# Machine-learning estimates for real and hypothetical materials (not first-principles results)

Compound; Space group; Case; Functional; Remark; Result
a-W–Ca–O–N (24.3 at.% W, 10.4 at.% Ca, 28.7 at.% O and 36.5 at.% N); -; -; ML-r²SCAN; a learned potential made the glass; static dielectric constant 16.2
HfZr2C3(001) slab; P4/nmm; -; ML-r²SCAN; -; work function 4.06 eV
a-La–Nb–O (33.1 at.% La, 4.9 at.% Nb and 62 at.% O); -; -; ML-r²SCAN; a learned potential made the glass; static dielectric constant 26.4
amorphous Ti87Sc13 oxide; -; -; ML-r2SCAN with HSE06's shift; "a learned potential made the glass; this method failed a lab check"; predicted Tauc gap 4.06 eV
Li8N2Te; I4_1md; carbon-on-nitrogen substitution, defect formation energy minimized over growth conditions; ML-r2SCAN with HSE06 band edges; further charges may be stable; formation energy with Fermi level in mid gap 2.01 eV
CuMoF6(010) slab; P-1; from the bulk band edges; ML-r2SCAN+U; -; ionization energy 7.29 eV
Cu2MgSiS4(010) [Pmn2_1]/AlInP2(100) [P-4m2] [zincblende (110)] junction; -; -; ML-r2SCAN+rVV10 with HSE06 band edges; -; valence offset (film less substrate) -0.31 eV
junction between HgxCd1−xTe (x = 0.4375) and CdxMg1−xTe (x = 0.9375) (substrate: CdTe(001)); -; -; ML-HSE06+SOC; this method failed a lab check; hole barrier from the first layer into the second 0.26 eV
GaAs0.6875P0.3125/Ge0.9375Sn0.0625 on GaAs(001); -; -; ML-HSE06+SOC; this method failed a lab check; hole barrier from the first layer into the second -0.79 eV
Er3CuZn3Si2(01-11) slab; P-3m1; -; ML-r²SCAN; -; surface energy 1.35 J/m2
Mg(HMoO3)2·4H2O; C2/c; -; ML-r2SCAN+U+rVV10 and HSE06; -; static permittivity 5.49
RhSn contact to Si(110); -; -; ML-r2SCAN with HSE06 band edges; this method failed a lab check; electron barrier 0.61 eV
Fe2RuO5; I41/amd; -; ML-r²SCAN; -; bulk modulus 187 GPa
HfO1.71N0.19 deposited on GaP; -; -; ML-r2SCAN with hybrid band edges; "a learned potential made the glass; this method failed a lab check"; electron barrier 1.29 eV
Ba3Ce2BeZn2O10; P2_1/c; -; ML-HSE06; -; predicted band gap 3.62 eV
Sr3La5V3WO21; P-1; at 300 K; ML-r²SCAN; -; isotopically pure lattice thermal conductivity 1.87 W/(m K)
TlGd2H2Pd2(10-17) slab; R-3m; -; ML-r²SCAN; -; surface energy 0.92 J/m2
Ca5Al2F16; Amm2; -; ML-r²SCAN; -; hole mass 10.4 m_e
a-Si–Hf–Al–O (17.5 at.% Si, 11 at.% Hf, 5.8 at.% Al and 65.7 at.% O); -; -; ML-r2SCAN+rVV10; a learned potential made the glass; Young's modulus 89 GPa
SnCa3O4(010) slab; Pmn2_1; from the bulk band edges; ML-r²SCAN; -; ionization energy 4.16 eV
Cs2Ba2O3; Pnna; -; ML-HSE06; -; predicted band gap 2.86 eV
LiWF6; P-1; vacancy-mediated fluorine self-diffusion, ion charge: -1, path: the easiest; ML-HSE06 on a learned potential's paths; -; migration barrier 0.41 eV
junction between AlP1−xSbx (x = 0.6875) and Zn0.6875Cd0.3125Se0.75Te0.25 (substrate: AlAs0.5625Sb0.4375(110)); -; -; ML-HSE06+SOC; this method failed a lab check; electron barrier from the first layer into the second -0.42 eV
Pd(110) contact to single-layer PbI2; -; -; ML-r2SCAN+rVV10; -; unrelaxed work of separation 1.54 J/m²
HoPt2Sn(213) slab; I4/mmm; -; ML-r²SCAN; -; work function 3.84 eV
Pnma PtSi(101) on P21/c La2SiO5(100); -; -; ML-r2SCAN+rVV10 with HSE06 band edges; this method failed a lab check; electron barrier 2.99 eV
amorphous Ag50In44Ga6 oxide; -; -; ML-r2SCAN+rVV10; a learned potential made the glass; density 7.04 g/cm³
Ag2AlGaSe4; I-4; -; ML-HSE06; -; electronic permittivity 6.36
Ba8Pd3Si; R-3m; -; ML-r2SCAN+rVV10; -; bulk modulus 13.0 GPa
Cs2NaNbSe4; R-3; -; ML-HSE06; -; predicted band gap 2.80 eV
a-Fe80Zn5B15; -; -; ML-r²SCAN; a learned potential made the glass; formation energy 0.07 eV/atom
SmNi2Sb2; P4/nmm; -; ML-r²SCAN; -; plasma frequency 3.84 eV